{"compound": "rhombohedral KZn4AsP2", "space_group": "R-3m", "system": "(0001) face", "method": "ML-r2SCAN+rVV10", "valence band maximum below the vacuum level [eV]": 1.48}
{"compound": "trigonal TlSrIO6", "space_group": "P312", "system": "(0001) face", "method": "ML-DFT-PBEsol", "valence band maximum below the vacuum level [eV]": 5.10}
{"compound": "YbO(OH)", "space_group": "P21/m", "system": "(30-1) surface", "method": "ML-DFT-r2SCAN", "valence band maximum below the vacuum level [eV]": 5.09}
{"compound": "monoclinic Cu3MgGaSnO6", "space_group": "C2", "system": "(10-1) face", "method": "ML-DFT-r2SCAN", "valence band maximum below the vacuum level [eV]": 4.92}
{"compound": "hexagonal In2Mo4O9", "space_group": "P63/m", "system": "(10-10) face", "method": "ML-DFT-r2SCAN", "valence band maximum below the vacuum level [eV]": 4.61}
{"compound": "rhombohedral BaNi3Pt6O16", "space_group": "R-3m", "system": "(0001) face", "method": "ML-DFT-r2SCAN", "valence band maximum below the vacuum level [eV]": 2.98}
{"compound": "triclinic CeB2O4F", "space_group": "P-1", "system": "(001) face", "method": "ML-r2SCAN+rVV10", "valence band maximum below the vacuum level [eV]": 4.57}
{"compound": "monoclinic Sr2IrNbO6", "space_group": "P21/m", "system": "(102) face", "method": "ML-DFT-r2SCAN", "valence band maximum below the vacuum level [eV]": 3.85}
{"compound": "monoclinic Na2Fe3O6", "space_group": "C2/m", "system": "(001) face", "method": "ML-r2SCAN+U+rVV10", "valence band maximum below the vacuum level [eV]": 2.09}
{"compound": "CaTiO3", "space_group": "Pnma", "system": "(001) surface", "method": "ML-r2SCAN+rVV10", "valence band maximum below the vacuum level [eV]": 6.51}
{"compound": "orthorhombic hafnium oxide", "space_group": "Pbcn", "system": "(010) face", "method": "ML-DFT-r2SCAN", "valence band maximum below the vacuum level [eV]": 7.44}
{"compound": "triclinic YGa2SbAsP", "space_group": "P-1", "system": "(100) face", "method": "ML-r2SCAN+rVV10", "valence band maximum below the vacuum level [eV]": 4.66}
{"compound": "trigonal BaTaSbO6", "space_group": "P-31c", "system": "(11-24) face", "method": "ML-DFT-r2SCAN", "valence band maximum below the vacuum level [eV]": 6.75}
{"compound": "trigonal BaLa4Si3O13", "space_group": "P-3", "system": "(01-11) face", "method": "ML-DFT-r2SCAN", "valence band maximum below the vacuum level [eV]": 5.82}
{"compound": "triclinic NaCdSbS3", "space_group": "P1", "system": "(001) face", "method": "ML-r2SCAN+rVV10", "valence band maximum below the vacuum level [eV]": 5.27}
{"compound": "triclinic C7H8O5", "space_group": "P1", "system": "(11-3) face", "method": "ML-r2SCAN+rVV10", "valence band maximum below the vacuum level [eV]": 6.21}